Estimates, from a fitted model

Columns: ML-estimated shear modulus [GPa]; ML-estimated thermal conductivity κ [W/(m K)]; ML-estimated volume per atom [Å³]; ML-estimated bulk modulus [gigapascals]; ML-estimated Young's modulus [GPa]
ZnInGaSe4 | 22.7 2.51 25.3 42 58
BaLiCl3 | 18.5 1.25 23.8 35 44.9
Sr3Li3CaF11 | 37.0 2.01 12.63 72 90
DyCo2Cl9 | 8.9 1.08 25.4 17 23.0
Os2W4N | 167 13.8 13.56 400 427
Mn1.9Fe0.1GeO4 | 49.6 3.67 11.87 130 127
BeGeP2 | 67 56 17.40 90 159
Zr0.9Mn2.4Fe3.6Sn6 | 60 4.33 17.30 100 148
BeAs2 | 49.1 22.0 19.03 71 121
Y12SiC7 | 47.4 2.98 20.9 80 114
Al3Sb5In2 | 26.7 6.5 30.8 54 66
Dy2SrAl2S7 | 30.0 0.97 22.3 59 75
Li2MgF4 | 37.5 5.7 10.03 68 92
ZnCsF3 [Pm-3m] | 33.9 2.85 15.60 67 85
TeP | 15.9 2.81 26.3 26 40.6
Ta0.12Mo0.88 [Im-3m] | 128 124 15.74 260 331
Ta2Y | 35.0 11.3 22.1 110 93
Be2Ge | 96 41.6 12.40 100 209
Mn2MgB2 | 100 16.4 10.29 120 236
TaCo | 88 21.0 14.12 240 247
Ti2.97V0.03Al1.1C1.8 | 122 31.5 13.01 160 289
Ta2.3Ni2Rh0.7 | 95 10.3 14.36 250 262
Nd2O17Sr6Zr4 | 72 2.20 14.84 130 179
Cd2Ge | 25.9 12.1 22.7 59 66
Cr2GeO | 63 6.6 12.42 130 159
Zr5Sb6 | 56 6.4 23.2 100 141
Mg2SiH2O5 | 44.0 6.3 9.93 70 110
Ca6Mn2Ni2Ge5 | 34.6 1.88 22.2 58 85
Sm2SrGd2O7 | 66 1.52 15.09 130 162
YB5.782O0.118 | 80 39.2 9.86 170 199
Al4C | 68 21.5 14.53 110 164
La2BaNiO5 | 57 2.20 15.13 110 142